Values estimated by a neural network.

| crystal | symmetry | system | functional | median lifetime of heat-carrying phonons [ps] |
|---|---|---|---|---|
| ReIn6O12 | R-3 | 300 K | ML-DFT (r2SCAN) | 4.9 |
| Al11O15N | P1 | 300 K | ML-DFT (r2SCAN) | 17.7 |
| NbKSe2 | P63/mmc | 300 K | ML-DFT (r2SCAN) | 11.3 |
| NaCoAgF4 | Pmmn | at 300 K | ML-r2SCAN+U | 2.10 |
| KPS2 | P63/mmc | 300 K | ML-DFT (r2SCAN) | 2.12 |
| ScNbMoO6 | P42nm | at 300 K | ML-r2SCAN+U | 4.4 |
| NpCr2Na3Se6 | C2/m | 300 K | ML-DFT (r2SCAN) | 8.2 |
| WScN3 | R3c | 300 K | ML-DFT (r2SCAN) | 13.0 |
| PrCsSe2 | R-3m | 300 K | ML-r2SCAN+rVV10 | 10.1 |
| MgPSe2S | C2/m | at 300 K | ML-r2SCAN+rVV10 | 22.5 |
| CrSb3O8 | R-3m | 300 K | ML-r2SCAN+rVV10 | 22.9 |
| Ni2Te2O5Br2 | P-4 | at 300 K | ML-DFT (r2SCAN) | 9.4 |
| PZT 20/80 | Cmm2 | 300 K | ML-DFT (r2SCAN) | 6.5 |
| InNi2Zr2Sb | I-42d | 300 K | ML-DFT (r2SCAN) | 17.2 |
| AlNaRb2F6 | I4/mmm | 300 K | ML-DFT (r2SCAN) | 6.7 |
| Be3O2F2 | P21/c | 300 K | ML-DFT (r2SCAN) | 3.28 |
| calcium titanium oxide | C2/c | 300 K | ML-DFT (r2SCAN) | 2.23 |
| NbP4O12 | C2/c | 300 K | ML-DFT (r2SCAN) | 3.84 |
| Mg2SeO3F2 | Pnma | 300 K | ML-DFT (r2SCAN) | 8.8 |
| cobalt(III) fluoride | Pnma | 300 K | ML-DFT (r2SCAN) | 3.80 |
| Al8Ra7Si7TeH8 | P3m1 | 300 K | ML-DFT (r2SCAN) | 30.4 |
| MoScCa2O6 | C2/m | 300 K | ML-r2SCAN+U | 3.89 |
| Mn2CoZn2LiO8 | C2221 | 300 K | ML-DFT (r2SCAN) | 34.4 |
| Nb3B2P21O7 | P-62m | 300 K | ML-DFT (r2SCAN) | 14.8 |